1. cubic Cs<sub>4</sub>FGa<sub>3</sub>Ge<sub>3</sub>O<sub>12</sub> (space group P-43n): ML-r2SCAN meta-GGA mean longitudinal polar phonon 38 meV
2. PrSBr (space group P4/nmm): ML-r2SCAN meta-GGA mean longitudinal polar phonon 28 meV
3. monoclinic La<sub>11</sub>Nb<sub>3</sub>O<sub>24</sub> (space group P2<sub>1</sub>/c): ML-r2SCAN meta-GGA mean longitudinal polar phonon 65 meV
4. KScF4 (space group C2/m): ML-r2SCAN meta-GGA mean longitudinal polar phonon 47 meV
5. orthorhombic AsLi<sub>3</sub>S<sub>2</sub>Se<sub>2</sub> (space group Pmn2<sub>1</sub>): ML-r2SCAN meta-GGA mean longitudinal polar phonon 40 meV
6. monoclinic La<sub>4</sub>N<sub>2</sub>S<sub>3</sub> (space group C2/m): ML-r2SCAN meta-GGA mean longitudinal polar phonon 45 meV
7. rhombohedral CaO<sub>6</sub>Sc<sub>2</sub>Zr (space group R3): ML-r2SCAN meta-GGA mean longitudinal polar phonon 82 meV
8. SrSiTeO6 (space group P312): ML-r2SCAN meta-GGA mean longitudinal polar phonon 65 meV
9. monoclinic GeIr<sub>2</sub>Na<sub>2</sub>S<sub>6</sub> (space group C2/m): ML-r2SCAN+rVV10 and r2SCAN mean longitudinal polar phonon 26 meV
10. tetragonal AgCd<sub>2</sub>GaSe<sub>4</sub> (space group I-42m): ML-r2SCAN+rVV10 and r2SCAN mean longitudinal polar phonon 25 meV
11. orthorhombic MgO<sub>3</sub>Pb (space group Pnma): ML-r2SCAN meta-GGA mean longitudinal polar phonon 55 meV
12. orthorhombic Ag<sub>2</sub>Cs<sub>2</sub>Sn (space group Ibam): ML-r2SCAN+rVV10 and r2SCAN mean longitudinal polar phonon 12 meV
13. As2MgSiN4 (space group I-4): ML-r2SCAN meta-GGA mean longitudinal polar phonon 84 meV
14. monoclinic F<sub>4</sub>RbSc (space group C2/m): ML-r2SCAN meta-GGA mean longitudinal polar phonon 41 meV
15. NdYO3 (space group P-1): ML-r2SCAN meta-GGA mean longitudinal polar phonon 63 meV
16. Cd4Al6MoO16 (space group P21/c): ML-r2SCAN meta-GGA mean longitudinal polar phonon 56 meV
17. Ag3SeF (space group R3): ML-r2SCAN meta-GGA mean longitudinal polar phonon 20 meV
18. BaCl2F8 (space group I-4): ML-r2SCAN meta-GGA mean longitudinal polar phonon 34 meV
19. orthorhombic Al<sub>4</sub>S<sub>7</sub>Sn (space group Pmn2<sub>1</sub>): ML-r2SCAN meta-GGA mean longitudinal polar phonon 32 meV
20. carobbiite (FK): ML-r2SCAN meta-GGA mean longitudinal polar phonon 41 meV
21. orthorhombic BaCuO<sub>7</sub>Te<sub>2</sub> (space group Ama2): ML-r2SCAN meta-GGA mean longitudinal polar phonon 52 meV
22. GeS (space group Pnma): ML-r2SCAN+rVV10 and r2SCAN mean longitudinal polar phonon 36 meV
23. orthorhombic AsGeMgSb (space group I2<sub>1</sub>2<sub>1</sub>2<sub>1</sub>): ML-r2SCAN meta-GGA mean longitudinal polar phonon 30 meV
24. hexagonal Ac<sub>3</sub>O<sub>7</sub>Sb (space group P6<sub>3</sub>/mmc): ML-r2SCAN meta-GGA mean longitudinal polar phonon 52 meV
25. tetragonal ordered CuIn<sub>0.5</sub>Al<sub>0.5</sub>Te<sub>2</sub> (space group I-42m): ML-r2SCAN meta-GGA mean longitudinal polar phonon 25 meV
26. tetragonal Lu<sub>2</sub>S<sub>2</sub>Se (space group I4<sub>1</sub>md): ML-r2SCAN+rVV10 and r2SCAN mean longitudinal polar phonon 31 meV
27. Li4Mg(NH2)6 (space group C2221): ML-r2SCAN meta-GGA mean longitudinal polar phonon 66 meV
28. rhombohedral BiKO<sub>8</sub>S<sub>2</sub> (space group R32): ML-r2SCAN meta-GGA mean longitudinal polar phonon 40 meV
29. Ca5P3Cl (space group I4/mcm): ML-r2SCAN meta-GGA mean longitudinal polar phonon 31 meV
30. orthorhombic Ag<sub>2</sub>AsMgO<sub>6</sub>Ta (space group Pnma): ML-r2SCAN meta-GGA mean longitudinal polar phonon 52 meV
31. LiCd2Br5 (space group C2/c): ML-r2SCAN+rVV10 and r2SCAN mean longitudinal polar phonon 21 meV
32. triclinic Au<sub>2</sub>BaClF<sub>8</sub>Pd<sub>2</sub>Se (space group P-1): ML-r2SCAN meta-GGA mean longitudinal polar phonon 23 meV